Output of a DFT surrogate for possibly hypothetical materials (not calculations)

According to ML-r2SCAN, trigonal Sc₃Al₉Mo₂Ru₄ in No. 162 has a bulk resistivity at room temperature of 60 micro-ohm cm.
At the ML-r2SCAN level, cubic NbB₁₂ in No. 225 shows a bulk resistivity at room temperature of 23 micro-ohm cm.
According to ML-PBEsol, cubic iron rhodium in No. 221 has a bulk resistivity at room temperature of 4.2 micro-ohm cm.
According to ML-r2SCAN, cubic TaB₁₂ in No. 225 has a bulk resistivity at room temperature of 25 micro-ohm cm.